Surrogate-model predictions

Formula  Space group  System  Theory  Complex binding energy ((Re_Hf-Sr_Hf)^{+2} from Re_Hf^{+3} + Sr_Hf^{-1}, positive = bound) [eV]
HfO2  Pca2_1  complex formed by a Re atom occupying a Hf lattice site and a Sr atom occupying a Hf lattice site  ML-HSE06 hybrid DFT  0.86